Estimates for ideal, clean interfaces

Within ML-r2SCAN+rVV10, a barium titanate (110) [P4mm]/HgCdO2 (100) [C2/m] stack is found to have a work of separation of 1.06 J/m². Within ML-r2SCAN+rVV10, an ytterbium disilicide (10-11) [P6/mmm]/cadmium bromide (0001) [P6_3mc] [4H polytype] stack (remark: this method failed a lab check: work of separation) is found to have a work of separation of 0.35 J/m².